orthorhombic YGe<sub>3</sub>(001) on top of paraelectric BaAl<sub>2</sub>O<sub>4</sub>(0001) / ML-r2SCAN+rVV10 / interface dipole 0.9 eV
tetragonal CuAlS<sub>2</sub>(101)/tetragonal CuInS<sub>2</sub>(110) heterojunction / ML-r2SCAN+rVV10 with HSE06 band edges / conduction offset (film less substrate) 1.7 eV
La<sub>4</sub>MnOSe<sub>6</sub> in P6<sub>3</sub>mc, temperature: 300 K / ML-DFT (r2SCAN) / lattice thermal diffusivity 0.35 mm²/s
SnIF in P4/nmm / ML-r2SCAN+rVV10 / electron mass (in the ab plane) 0.27 m_e
Zn<sub>8</sub>Ni<sub>3</sub>Ir<sub>3</sub> in P2<sub>1</sub>/m / ML-DFT (r2SCAN) / permittivity at 633 nm (ε2) 21
Y2Ag in Pnma / ML-DFT (r2SCAN) / rms Fermi velocity 2.3 ×10⁵ m/s
Ti<sub>3</sub>C<sub>2</sub>S in P6<sub>3</sub>/mmc / ML-DFT (r2SCAN) / transverse sound speed 5.8 km/s
YZrSiO4(PO4) in I-4 / ML-DFT (r2SCAN) / elastic constant (C66) 88 GPa
Zr6Mn3GeMoAu7 in P21/m / ML-DFT (r2SCAN) / density 11 g/cm³
hexagonal Sm(OH)<sub>3</sub> / ML-hybrid DFT (HSE06) / refractive index 1.7
InGaAg<sub>2</sub>Te<sub>2</sub>S<sub>2</sub> in P-1, temperature: 300 K / ML-DFT (r2SCAN) / isochoric heat capacity 1.4 MJ/(m³ K)
Sb<sub>12</sub>GaO<sub>20</sub> in I222 / ML-r2SCAN+U and HSE06 / ionic permittivity 23